Calculated results with some random noise added

With approximate HSE06, we obtain for P in place of one Si atom next to the Si vacancy in beta-Si3N4 (P63/m) (remark: the host may rearrange around P_Si–v_Si(+1); the host may rearrange around P_Si–v_Si(0); P_Si–v_Si can rearrange into a lower defect) a ε(+1/0) above the valence band maximum of 0.35 eV.
Calculations on mobile interstitial As with charge -1 in Si (Fd-3m) (diamond-cubic) with approximate r2SCAN yield an activation energy for migration (in all three dimensions) of 0.56 eV.